F6 Li1 Sc1 Sr1 (space group #163) was studied in ML-DFT-r2SCAN, where its cohesive energy per atom equals 5.41 eV atom⁻¹.
Ti2AsPRu2 (space group Cmmm) was studied in ML-DFT-r2SCAN, where its cohesive energy per atom equals 5.55 eV atom⁻¹.
C2 Rh5 Sb1 Sn2 (space group #9) was studied in ML-DFT-r2SCAN, where its cohesive energy per atom equals 5.34 eV atom⁻¹.
Within ML-DFT-r2SCAN, Co1 Ge6 Mn3 Ni2 Si2 (space group #86) is found to have a cohesive energy per atom of 4.12 eV atom⁻¹.
Ca2 Pd5 Pt5 (space group #47) was studied in ML-DFT-r2SCAN, where its cohesive energy per atom equals 4.95 eV atom⁻¹.
Cl6 K2 Np1 (space group #12) was studied in ML-r2SCAN+rVV10, where its cohesive energy per atom equals 3.89 eV atom⁻¹.
Sc3 Si5 Zr3 (space group #151) was studied in ML-DFT-r2SCAN, where its cohesive energy per atom equals 5.65 eV atom⁻¹.
Cs1 Hg1 Sr1 (space group #129) was studied in ML-r2SCAN+rVV10, where its cohesive energy per atom equals 1.67 eV atom⁻¹.
Within ML-DFT-r2SCAN, Li2(O2)F5 (space group Cmmm) is found to have a cohesive energy per atom of 2.95 eV atom⁻¹.
Within ML-DFT-r2SCAN, B3 Mo1 Pt4 (space group #194) is found to have a cohesive energy per atom of 6.08 eV atom⁻¹.
Within ML-DFT-r2SCAN, Ti2MoGa6 (space group C222) is found to have a cohesive energy per atom of 3.91 eV atom⁻¹.
Within ML-r2SCAN+rVV10, Ti(NO3)4 (space group P21/c) is found to have a cohesive energy per atom of 4.15 eV atom⁻¹.
Within ML-DFT-r2SCAN, B3O4F (space group C2) is found to have a cohesive energy per atom of 6.46 eV atom⁻¹.
Within ML-DFT-r2SCAN, Ca1 Ge1 Ni1 (space group #189) is found to have a cohesive energy per atom of 3.97 eV atom⁻¹.
Within ML-DFT-r2SCAN, B2 Se4 Sr1 (space group #14) is found to have a cohesive energy per atom of 4.26 eV atom⁻¹.
Within ML-r2SCAN+rVV10, SiTeS4 (space group C2/m) is found to have a cohesive energy per atom of 3.52 eV atom⁻¹.
Within ML-r2SCAN+rVV10, CrNi3P4 (space group P21/c) is found to have a cohesive energy per atom of 4.55 eV atom⁻¹.
CuTeF6 (space group P-31c) was studied in ML-DFT-r2SCAN, where its cohesive energy per atom equals 3.36 eV atom⁻¹.
Ag6 Ba2 Si3 (space group #115) was studied in ML-DFT-r2SCAN, where its cohesive energy per atom equals 3.37 eV atom⁻¹.
Ag1 Bi2 O1 Si1 Sn1 (space group #74) was studied in ML-r2SCAN+rVV10, where its cohesive energy per atom equals 3.59 eV atom⁻¹.
Within ML-DFT-r2SCAN, Fe1 Nb1 O3 (space group #63) is found to have a cohesive energy per atom of 6.12 eV atom⁻¹.
Within ML-DFT-r2SCAN, NiLa6Ag (space group P4/mmm) is found to have a cohesive energy per atom of 3.94 eV atom⁻¹.
C$_{10}$H$_{15}$AuClOP (space group #2) was studied in ML-r2SCAN+rVV10, where its cohesive energy per atom equals 4.46 eV atom⁻¹.
Within ML-DFT-r2SCAN, Bi1 Ca1 Sc1 (space group #139) is found to have a cohesive energy per atom of 3.63 eV atom⁻¹.
Within ML-DFT-r2SCAN, Ge1 Nb4 Sb2 (space group #140) is found to have a cohesive energy per atom of 5.40 eV atom⁻¹.
Within ML-r2SCAN+rVV10, Br2 Na5 S4 Sb1 (space group #38) is found to have a cohesive energy per atom of 3.19 eV atom⁻¹.
Within ML-DFT-r2SCAN, Ir1 Pt40 Te32 (space group #11) is found to have a cohesive energy per atom of 4.52 eV atom⁻¹.
Ni6MgGe (space group P-6m2) was studied in ML-r2SCAN+rVV10, where its cohesive energy per atom equals 4.55 eV atom⁻¹.
Within ML-DFT-r2SCAN, As2 Ca8 Se5 (space group #14) is found to have a cohesive energy per atom of 4.33 eV atom⁻¹.
Within ML-r2SCAN+rVV10, Ga1 S3 Y1 (space group #15) is found to have a cohesive energy per atom of 4.93 eV atom⁻¹.
Within ML-DFT-r2SCAN, Cu17 Sb3 Ti10 (space group #63) is found to have a cohesive energy per atom of 4.20 eV atom⁻¹.
Within ML-DFT-r2SCAN, Cd1 O6 Te1 Zr1 (space group #163) is found to have a cohesive energy per atom of 4.85 eV atom⁻¹.